Surrogate-model predictions

ML-estimated DFT-HSE06 run on zinc blende BN, F_N–C_B finished: binding energy of the complex for C_B^{•} + F_N^{•} ⇌ (C_B-F_N)^{••} (positive = bound) = -0.25 eV